# A fitted model's guesses for materials that may not exist (not calculations)

orthorhombic SrIn2Ga6 (Cmmm, No. 65) by ML-r2SCAN -> width of the hyperbolic frequency range 0.000 eV
rhombohedral ordered Ba0.75Sr0.25Al2 (R3m, No. 160) by ML-r2SCAN -> width of the hyperbolic frequency range 0.000 eV
tetragonal MoPd5Ni4 (P4/mmm, No. 123) by ML-r2SCAN -> width of the hyperbolic frequency range 0.000 eV
tetragonal ordered AgGa0.5In0.5 (I4/mmm, No. 139) by ML-r2SCAN -> width of the hyperbolic frequency range 0.000 eV
monoclinic BaLa2ZrAs4 (P2/m, No. 10) by ML-r2SCAN+rVV10 -> width of the hyperbolic frequency range 0.000 eV
rhombohedral Co2Ir3In2 (R-3m, No. 166) by ML-r2SCAN -> width of the hyperbolic frequency range 0.000 eV
Sc3ZrPt2 (Pmc21) by ML-r2SCAN -> width of the hyperbolic frequency range 0.000 eV
Sr3In (Immm) by ML-r2SCAN -> width of the hyperbolic frequency range 0.000 eV
Hf3PtNb2 (P-3m1) by ML-r2SCAN -> width of the hyperbolic frequency range 0.000 eV
La9Sc8Ga2Ge4Pt4 (P2) by ML-r2SCAN -> width of the hyperbolic frequency range 0.000 eV
ThSc2Fe9 (Pmma) by ML-r2SCAN -> width of the hyperbolic frequency range 0.000 eV
tetragonal Hf11Sb5 (I422, No. 97) by ML-r2SCAN -> width of the hyperbolic frequency range 0.000 eV
rhombohedral Zr4SnRh2 (R-3m, No. 166) by ML-r2SCAN -> width of the hyperbolic frequency range 0.000 eV
Ta15Cr2Ga6AgOs5F3 (P-4m2) by ML-r2SCAN -> width of the hyperbolic frequency range 0.000 eV
Nb4AlC2 (Cmcm) by ML-r2SCAN -> width of the hyperbolic frequency range 0.000 eV
monoclinic V16ReOs3Ru3W (P21, No. 4) by ML-r2SCAN -> width of the hyperbolic frequency range 0.000 eV
tetragonal CrRuZn (I4mm, No. 107) by ML-r2SCAN -> width of the hyperbolic frequency range 0.000 eV
rhombohedral SrMgAu4In2 (R-3m, No. 166) by ML-r2SCAN -> width of the hyperbolic frequency range 0.000 eV
Co2Rh5Pt (I4/mmm) by ML-r2SCAN -> width of the hyperbolic frequency range 0.000 eV
orthorhombic Ca4AsGa3 (Pmm2, No. 25) by ML-r2SCAN -> width of the hyperbolic frequency range 0.248 eV
RhPt3Tl8 (R-3) by ML-r2SCAN -> width of the hyperbolic frequency range 0.000 eV
La2Y2BiSb2P (P2/m) by ML-r2SCAN+rVV10 -> width of the hyperbolic frequency range 0.000 eV
CaMnZn2Cu5GePt (I4/mmm) by ML-r2SCAN -> width of the hyperbolic frequency range 0.000 eV
orthorhombic Ti3B3C (Cmcm, No. 63) by ML-r2SCAN -> width of the hyperbolic frequency range 0.000 eV